These calculated values have been blurred a little, so none is exact

ferroelectric orthorhombic HfO2, Al_Hf-Zr_Hf
functional: approximate HSE
transition level below conduction band (+1/0): 6.04 eV

HfZrO4 [Pc], La on Hf's site next to W on Hf's site, an ordered alloy
functional: approximate HSE
remark: some electrons of La_Hf–W_Hf(-4) may be the host's own; some electrons of W_Hf(-3) may be the host's own
binding energy (positive if they attract) (La_Hf(-1) + W_Hf(-3) → La_Hf–W_Hf(-4)): -0.23 eV

bixbyite In2O3, F_O-F_i
functional: approximate HSE
remark: F_i can rearrange into a lower defect
binding energy (positive if they attract) (F_O(+1) + F_i(0) → F_O–F_i(+1)): 0.38 eV

alpha-CaF2, Y_Ca-H_i
functional: approximate HSE
remark: Y_Ca–H_i(+2) is lower with its parts further apart
binding energy (positive if they attract) (Fermi level at the host's own trapped hole's level): -0.2 eV

Ge-I, Si_Ge-V_Ge
functional: approximate HSE
remark: Si_Ge–v_Ge(-4) is lower with its parts further apart; at or just beyond a band edge in HSE06
transition level above valence band (-3/-4): 0.43 eV

3C-SiC [F-43m], diffusion of interstitial hydrogen, q = -1
functional: approximate r²SCAN
remark: The final single points moved r2SCAN's barrier by -0.21 eV, so it depends on the k-points, or on which electronic state a run finds; At the lowest form or the saddle a carrier is only weakly bound, and spreads over much of the supercell
migration barrier (in all three dimensions): 1.56 eV

wurtzite GaN [P63mc], As on N's site next to a vacancy of N
functional: approximate HSE
binding energy (positive if they attract) (As_N(0) + v_N(-1) → As_N–v_N(-1)): 1.15 eV

alpha-Al2O3, C_O-Ga_Al
functional: approximate HSE
remark: C_O–Ga_Al(+6) may not be converged; C_O(+6) may not be converged
binding energy (positive if they attract) (C_O(+6) + Ga_Al(0) → C_O–Ga_Al(+6)): -0.19 eV

zinc-blende BAs [F-43m], vacancy-assisted diffusion of substitutional selenium on arsenic sites, q = 0
functional: approximate r²SCAN
remark: In r2SCAN the search met a form with two or more host atoms on other elements' sites, 4.9 eV under the path's top; The r2SCAN search in 64 sites also met a path whose top is at only about 6.1 eV; The program warned of unstable_filling at the lowest form or on the highest hop, so an electronic state may not be the lowest; At the highest saddle the closed shell isn't the lowest electronic state
migration barrier (in all three dimensions): 7.03 eV

zinc-blende InP [F-43m], diffusion of interstitial platinum, q = +1, unpaired electrons: 1
functional: approximate r²SCAN
migration barrier (in all three dimensions): 1.41 eV

periclase (MgO), Ga_Mg-N_O
functional: approximate HSE
remark: Ga_Mg–N_O(+4) may not be converged; N_O(+4) may not be converged
binding energy (positive if they attract) (Fermi level at the valence band's top): -0.89 eV

wurtzite AlN, Ga_Al-Zr_Al
functional: approximate HSE
binding energy (positive if they attract) (between neutral defects): 0.19 eV